Estimates for ideal, clean interfaces

formula & theory & remark & work of separation per unit area [J/m²] \\
\hline
PaIr3(111)/PtSe2(0001) interface & ML-predicted r2SCAN+rVV10 & - & 1.76 \\
LuMg(100)/InF3(10-14) interface & ML-predicted r2SCAN+rVV10 & this method failed a lab check: work of separation & 4.98 \\
Ta(110)/Y2GeO5(110) interface & ML-predicted r2SCAN+rVV10 & this method failed a lab check: work of separation & 2.61 \\
LiPb(10-11)/YB6(111) interface & ML-predicted r2SCAN+rVV10 & - & 1.08 \\
ThCl4(001)/MgSe(100) interface & ML-predicted r2SCAN+rVV10 & - & 0.5 \\
LiOH(001)/SrO(100) interface & ML-predicted r2SCAN+rVV10 & - & 0.78 \\
Cr(100)/β-W(100) interface & ML-predicted r2SCAN+rVV10 & - & 4.22 \\
TiH2(101)/rhombohedral LaAlO3(01-12) interface & ML-predicted r2SCAN+rVV10 & this method failed a lab check: work of separation & 1.27 \\
Pm-3m TmTl(100) on P4/nmm NdOCl(001) & ML-predicted r2SCAN+rVV10 & this method failed a lab check: work of separation & 1 \\
Cu2ZnSnS4(001)/Na2S5(001) interface & ML-predicted r2SCAN+rVV10 & - & 0.67 \\
Pm-3n Nb3Pt(100) on Cmcm Ca3VN3(100) & ML-predicted r2SCAN+rVV10 & this method failed a lab check: work of separation & 1.78 \\
Pm-3n Cr3Si(100) on P-421c Pd4S(001) & ML-predicted r2SCAN+rVV10 & - & 4.29 \\
Ag2BaSnSe4(010)/As2Te3(001) interface & ML-predicted r2SCAN+rVV10 & - & 0.26 \\
Fd-3m YRh2(111) on Pnma MoO3(100) & ML-predicted r2SCAN+rVV10 & this method failed a lab check: work of separation & 3.62 \\
Pm-3m Na3OCl(100) on Pa-3 ZnSe2(100) & ML-predicted r2SCAN+rVV10 & - & 1.1 \\
Ni3Si(100)/PbSe(100) interface & ML-predicted r2SCAN+rVV10 & this method failed a lab check: work of separation & 2.19 \\